Surrogate-model predictions for known or invented materials (not simulated directly):

Formula	Space group	Case	Theory	Solution energy referenced to the solute's elemental chemical potential [eV]
palladium	Fm3̄m, cubic	dilute solid solution of iridium	ML-r²SCAN	0.5